According to ML-r²SCAN+rVV10, Tl3NbS4 (space group Pnma) has a distance to the next conduction band of 0.00 eV.